## Po2Se3S (space group P3m1), Ta on Po's site
ML-r2SCAN+rVV10 with HSE06 band edges results
remark: further charges may be stable
(0/−) acceptor level above the valence band: 0.95 eV

## AlSiS3 (space group C2/m, monoclinic), silicon vacancy
ML-DFT-HSE06 results
remark: further charges may be stable
(0/−) acceptor level above the valence band: 1.20 eV